Within ML-r²SCAN, Cs₃OBr (space group #221) is found to have an electron density-of-states effective mass of 0.38 m0. Within ML-HSE06, a F substitutional on Se in ordered BaSe₀.₈S₀.₂ (space group #71) (remark: further charges may be stable) is found to have a trap depth Ec − Et (+/0) of 0.02 eV.